Surrogate-model predictions:

Crystal & Symmetry & System & Theory & Remark & Formation energy at the VBM for charge state -1 [eV] \\
\hline
CdTa$_2$GeTe$_4$ & I-42m, no. 121 & antisite tantalum on the cadmium sublattice, in the growth that favours it most & ML-r2SCAN+rVV10 with HSE06 band edges & further charges may be stable & 3.2 \\
SnMnAg$_2$S$_4$ & Pc, no. 7 & indium substituting for tin, in the growth that favours it most & ML-r2SCAN+rVV10 with HSE06 band edges & further charges may be stable & 1.3 \\